# A fitted model's guesses (not calculations)

Crystal & Symmetry & System & Method & Change of net moment [μB] \\
\hline
hafnium digermanide & P6₂22 & v_Hf⁰ center, Hf-rich & ML-DFT (r2SCAN) & 0.00 \\
Ti2ZrCu6 & P6/mmm & neutral Cu vacancy, Cu-rich & ML-DFT (r2SCAN) & -0.01 \\
CaMn2As2 & I4/mmm & neutral Mn vacancy, Mn-rich & ML-DFT (r2SCAN) & 4.20 \\
Mn₃Nb₂Ta & P4/mmm & v_Mn⁰ center, Mn-rich & ML-DFT (r2SCAN) & 0.00 \\
N₂P₃SSc₆ & C2/m & v_S⁰ center, S-rich & ML-DFT (r2SCAN) & 0.01 \\
In₇Zn₃ & Im-3m & v_In⁰ center, In-rich & ML-DFT (r2SCAN) & 0.01 \\
Ba2MgMoO6 & Fm-3m & neutral Mo vacancy, Mo-rich & ML-DFT (r2SCAN) & 1.36 \\
CuIr2S4 & Fd-3m & neutral Cu vacancy, Cu-rich & ML-DFT (r2SCAN) & -0.01 \\